Estimates, from a fitted model

Columns: ML-estimated elastic modulus E [GPa]; ML-estimated Knoop hardness [GPa]
OsLu6Sb2 | 101 4.34
Pr0.8Nd0.2 | 40.2 0.53
Mn0.5Fe0.5 | 212 4.45
Al6P | 104 3.87
CeSb5 | 67 1.58
Co5Mn2Ge4 | 198 6.7
neodymium pyrogermanate | 148 7.8
LaB2O4(OH) | 112 7.0
Er11Si18Ru12 | 187 8.3
Sb2PO2 | 40.1 2.96
TiC0.14P0.0308N0.7392 | 435 19.5
Cs2CdH4 | 19.3 1.21
Rh2CdRb2O5 | 102 4.93
Ti6AlAs4Au | 181 6.5
Co0.97Ni0.03 | 209 1.61
Ga2Hf3 | 188 7.0
Ti0.73Ni2Sn2.27 | 153 6.2
orthorhombic Ir5Nb3 (Cmmm, #65) | 396 9.1
Ta0.14Y0.86C | 204 10.6
Ag6Sb5 | 49.0 1.44
Ti0.7Zr0.3B2 | 554 25.4
Ta0.54Fe0.148Co0.222Al0.09 | 244 11.8
Co3ScC3 | 248 11.1
hexagonal Mg0.99Zn0.01B2 (P6/mmm, #191) | 274 16.3
GaCuSeN | 103 4.13
TiY | 74 1.17
Ta1.2Co1.8 | 233 13.5
ReAs2 | 271 9.4
BaFe2Ge2 | 91 4.23
Nb4.1Co8.9 | 291 14.7
ZrNb2 | 65 3.01
Rh2C3N6 | 125 9.3